interface of In0.1875Al0.125Ga0.6875As with In0.8125Al0.0625Ga0.125As grown on GaAs(001) by ML-HSE06 with spin–orbit coupling (remark: this method failed a lab check) -> hole barrier from the first layer into the second -0.24 eV
K2PdPSe4 [I-4] by ML-HSE -> predicted band gap 1.15 eV
MgPt35(001) [P4/mmm] by ML-r²SCAN -> surface energy 1.91 J/m²
interface of LaScO3 with Sr0.5Ca0.5Hf0.75Sn0.25O3 grown on PbSnO3(001) by an ML model of a dielectric-dependent hybrid with spin–orbit coupling (remark: this method failed a lab check) -> hole barrier from the first layer into the second 0.62 eV
Ta2O5(001) [Pmmn] by ML-r²SCAN -> ionization potential 8.03 eV
Ir3PtGaSc3 [Pm] by ML-r²SCAN -> bulk modulus 174 GPa
Ca2FeTaS6 [P21/c], at a temperature of 300 K by ML-r2SCAN+U -> isotopically pure lattice thermal conductivity 2.08 W/(m K)
F-43m SiC(110) on I-4 Cu2ZnSnS4(100) by ML-r2SCAN+rVV10 with HSE06 band edges -> valence offset (film less substrate) -0.96 eV
MgZrO2 [P63/mmc] by ML-HSE -> predicted band gap 1.74 eV
amorphous silicon germanium lanthanum oxide (Si0.53Ge0.41La0.06O1.97) by ML-r2SCAN+rVV10 (remark: a learned potential made the glass) -> formation energy -2.50 eV/atom
HfS2 monolayer/Sb (01-12) by ML-r2SCAN+rVV10 -> unrelaxed work of separation 0.34 J/m²
Nb2Ir2SnBi [I-42d] by ML-r²SCAN -> shear modulus 59 GPa